Surrogate-model predictions

Task: estimate the ML-predicted HSE06 result for the Li_Ga-N_i pair in wurtzite GaN.
Answer: binding energy (attraction positive) for Li_Ga(0) + N_i(+1) → Li_Ga–N_i(+1) 3.47 eV

Q: What does ML-HSE06 give for one Ca atom in place of a host Si atom and a single C atom replacing Si side by side in β-Si3N4 (P63/m)?
A: The energy lowering upon pairing, C_Si(0) + Ca_Si(-2) → C_Si–Ca_Si(-2) is 1.1 eV.